Formula, Space group, Functional, Second-order elastic constant C66 [GPa]
Sr6Ge2HoSe3, Imm2, ML-r2SCAN meta-GGA, 26
MgZn2Ga8, C2/m, ML-r2SCAN meta-GGA, 12
Zr4TlCo2Ge2, Pnma, ML-r2SCAN meta-GGA, 73
W2PtSe4S2, P4/nmm, ML-r²SCAN+rVV10, 60
Hf2ZrCrGe2Au3, I4/mmm, ML-r2SCAN meta-GGA, 87
Co3Ga4(PO4)6, P-1, ML-r²SCAN+U, 65
Pa4CoAu2, C2/m, ML-r2SCAN meta-GGA, 40
Li2MgV3Fe3O12, P-1, ML-r²SCAN+U, 54
CrSr2Pt, P4/mmm, ML-r2SCAN meta-GGA, 23
Th3PaC4, P4/mmm, ML-r2SCAN meta-GGA, 84
B10H22O2, P21/c, ML-r²SCAN+rVV10, 5
MoRh4Ni4, I4/mmm, ML-r2SCAN meta-GGA, 78
ScFe3Pd4, P4/mmm, ML-r2SCAN meta-GGA, 71
Nb12ZnGa3, Pmmm, ML-r2SCAN meta-GGA, 44
Mg3Ru4Si, P4/mmm, ML-r2SCAN meta-GGA, 82
InPaO4, I41/amd, ML-r2SCAN meta-GGA, 57